Surrogate-model predictions

| Crystal | Case | Theory | Result |
|---|---|---|---|
| wurtzite ZnO | Cl on O's site next to In on Zn's site | ML-HSE06 | binding energy of the +2 complex -0.79 eV |
| 4H-SiC | P_C-Ru_C pair | ML-HSE06 | defect-pair binding energy for P_C(+1) + Ru_C(+4) → P_C–Ru_C(+5) -1.68 eV |